Machine-learning estimates, not calculations

NiS(11-20) on LaInO3(001)
functional: ML-r²SCAN+rVV10
remark: this method failed a lab check: work of separation
work of interfacial separation: 0.96 J m⁻²